# Output of a DFT surrogate for possibly hypothetical materials (not simulated directly)

compound & method & remark & formation energy [eV atom⁻¹] \\
\hline
amorphous Ge62Te29Se9 & ML-r²SCAN+rVV10 & a learned potential made the glass & 0.08 \\
amorphous Zr62W15B10Mo13 & ML-r²SCAN & a learned potential made the glass & 0.09 \\